Machine-learning estimates for real and hypothetical materials:

Within ML-r²SCAN+rVV10, ZrCs₂As₂ (P4̄m2) is found to have a total (electronic + ionic) dielectric constant of 14.1.

BeLa₂O₄ (I4̄2d) was studied in ML-DFT-r2SCAN, where its ΔHf equals -3.38 eV atom⁻¹.

AlTi2V2C3 (P63/mmc) was studied in ML-DFT-r2SCAN, where its bare plasma frequency ωpl equals 2.64 eV.

Within ML-r²SCAN+rVV10 with HSE06 band edges, Fm-3m Li2Se(110) on P2/c NiWO4(120) is found to have a ΔEv (Li₂Se relative to NiWO₄) of 1.87 eV.

BeCdSe₂ (Pna2₁) was studied in ML-DFT-r2SCAN, where its high-frequency dielectric constant ε∞ (r2SCAN) equals 6.06.

Within ML-DFT-r2SCAN, the (100) Cu₂RaO₃ surface (Cmmm) (from the bulk band edges) is found to have an E_vac − E_VBM of 3.41 eV.

Within ML-r²SCAN+rVV10, monolayer ZrNCl in contact with Pb(111) is found to have an energy per unit area to separate the interface into unrelaxed slabs of 0.33 J/m².

Within ML-r²SCAN+rVV10 with HSE06 band edges, Ibam SiSe2(100) on P3121 GeO2(10-10) is found to have a ΔEv (SiSe₂ relative to GeO₂) of 2.81 eV.

MnBe₃N₃ (P2) was studied in ML-DFT-r2SCAN, where its bare plasma frequency ωpl equals 1.01 eV.

Pr3Ga3Ge2Te15 (P212121) was studied in ML-r²SCAN+rVV10 (remark: 4f levels left out), where its predicted electronic band gap equals 0.62 eV.

Within ML-DFT-r2SCAN, CuLiO₂ (C2/m) is found to have an optical permittivity ε_opt of 6.37.

Within ML-DFT-r2SCAN, Ag₂TcZnAl₄Zr₂ (P4/nmm) is found to have a ΔHf of -0.39 eV atom⁻¹.

Within ML-DFT-r2SCAN, Ag4PtGa12 (Pbcm) (remark: without LO-TO splitting) is found to have a highest-frequency Γ mode without LO–TO splitting of 232 1/cm.

Within ML-DFT-r2SCAN, Zn₈RbTlSb₂Te₆O₃₂ (P2) is found to have a shear modulus of 48.4 GPa.

Within ML-r²SCAN+rVV10, amorphous As₃₃Ge₂₆Te₄₁ (remark: a learned potential made the glass) is found to have a mass density (ρ) of 5.22 g cm⁻³.

Within ML-r²SCAN+rVV10, the (13-1) surface of Cs3NpCl6 (C2/m) (from the bulk band edges) is found to have an E_vac − E_VBM of 4.14 eV.

Within ML-DFT-r2SCAN, amorphous 59ZnO-41ZrO₂ (mol%) (remark: a learned potential made the glass) is found to have a static relative permittivity εr of 18.6.

Nb3Ir on amorphous Al2O3 was studied in ML-DFT-r2SCAN (remark: a learned potential made the glass; this method failed a lab check), where its effective work function of the metal on the dielectric equals 3.94 eV.

Within ML-r²SCAN+rVV10, bilayer CaI2 (remark: this method failed a lab check) is found to have an energy per unit area required to separate the layers of 0.163 J/m².

Within ML-r²SCAN+U, CrCoCu₂O₄ (P3̄m1) is found to have a shear modulus of 69 GPa.

Within ML-DFT-r2SCAN, IrSc₅ (Cmmm) is found to have a shear modulus of 35.6 GPa.

the ZrRu(110)/MgO(100) interface was studied in ML-r²SCAN+rVV10 (remark: this method failed a lab check), where its work per unit area to separate the interface into two free surfaces equals 1.02 J/m².

Within ML-DFT-r2SCAN, Yb₃Si₅ on a BeTe(110) substrate is found to have a specific interface energy γi of -0.12 J/m².

Within ML-HSE06 with spin–orbit coupling, the interface of In₀.₆₈₇₅Ga₀.₃₁₂₅As₀.₅₆₂₅P₀.₄₃₇₅ with Hg₀.₂₅Cd₀.₂₅Mg₀.₅S₀.₄₃₇₅Se₀.₅₆₂₅, pseudomorphic on MgSe₀.₁₈₇₅Te₀.₈₁₂₅(110) (remark: this method failed a lab check) is found to have a ΔEc (Hg₀.₂₅Cd₀.₂₅Mg₀.₅S₀.₄₃₇₅Se₀.₅₆₂₅ relative to In₀.₆₈₇₅Ga₀.₃₁₂₅As₀.₅₆₂₅P₀.₄₃₇₅) of 0.47 eV.

CoSrSbO₅ (C2/c) was studied in ML-DFT-HSE06, where its optical permittivity ε_opt equals 4.04.

A neutral strontium monovacancy in Ga₃Sr₃Ge₂SbO₁₄ (P321) (Sr-rich) was studied in ML-DFT-r2SCAN, where its ΔEf equals 11.28 eV.

Within ML-DFT-r2SCAN, SnGaTa (P4/nmm) is found to have a shear modulus of 60 GPa.

the (101) V₃NbNa₄P₈ surface (I4̄2d) was studied in ML-r²SCAN+rVV10, where its E_vac − E_VBM equals 4.30 eV.

Within ML-r²SCAN with HSE06's shift, amorphous Hf66Ta21Mg13 oxide (remark: a learned potential made the glass; this method failed a lab check) is found to have a predicted Tauc bandgap Eg of 5.05 eV.

the CoGe(001)/Ta₂C(011̄1) interface was studied in ML-r²SCAN+rVV10 (remark: this method failed a lab check), where its work per unit area to separate the interface into two free surfaces equals 4.02 J/m².

P-3m1 HfTe2(0001) on P-1 Fe3Al2Si3(001) was studied in ML-r²SCAN+rVV10 with HSE06 band edges (remark: this method failed a lab check), where its ΦBn equals 0.86 eV.

Within ML-r²SCAN+U, GaMoCaSrO₅ (C2) (at a temperature of 300 K) is found to have a monoisotopic lattice thermal conductivity of 3.3 W/(m K).